Calculated results with some random noise added

crystal  symmetry  case  theory  remark  result
4H-SiC  -  complex formed by a substitutional Al impurity at the Si site and a C vacancy  approximate HSE06  -  complex binding energy (($\mathrm{Al_{Si}}$-$\mathrm{V_{C}}$)[−2] from $\mathrm{Al_{Si}}$[−1] + $\mathrm{V_{C}}$[−1], positive if bound) 0.33 eV
monoclinic Ga$_2$O$_3$  -  complex formed by a substitutional Be impurity at the Ga site and a substitutional Fe impurity at the Ga site  approximate HSE06  -  complex binding energy (($\mathrm{Be_{Ga}}$-$\mathrm{Fe_{Ga}}$)[−1] from $\mathrm{Be_{Ga}}$[−1] + $\mathrm{Fe_{Ga}}$[0], positive if bound) 0.31 eV
alpha-Al$_2$O$_3$  -  complex formed by a substitutional Mg impurity at the Al site and an Al vacancy  approximate HSE06  Mg_Al–v_Al can rearrange into a lower defect; v_Al can rearrange into a lower defect  complex binding energy (($\mathrm{Mg_{Al}}$-$\mathrm{V_{Al}}$)[−2] from $\mathrm{Mg_{Al}}$[−1] + $\mathrm{V_{Al}}$[−1], positive if bound) 0.09 eV
wurtzite GaN  P63mc  C on Ga's site next to interstitial H  approximate HSE06  -  (+2/0) defect level above the top of the valence band 2.05 eV
HfO$_2$  Pca2$_1$, no. 29  complex formed by a substitutional F impurity at the O site and a substitutional Zr impurity at the Hf site  approximate HSE06  some electrons of F_O–Zr_Hf(-3) may be the host's own  complex binding energy (Fermi energy at the conduction band edge, positive if bound) 1.53 eV
c-Si  -  complex formed by substitutional As and substitutional N  approximate HSE06  -  complex binding energy (($\mathrm{As_{Si}}$-$\mathrm{N_{Si}}$)[0] from $\mathrm{As_{Si}}$[+1] + $\mathrm{N_{Si}}$[−1], positive if bound) 1.68 eV
2H-AlN  -  complex formed by a substitutional Hf impurity at the Al site and a substitutional Si impurity at the Al site  approximate HSE06  -  (0/−1) defect level below the bottom of the conduction band 0.74 eV
c-BN  -  complex formed by a substitutional C impurity at the B site and a substitutional Mg impurity at the B site  approximate HSE06  -  complex binding energy (neutral pair from neutral constituents, positive if bound) 5.51 eV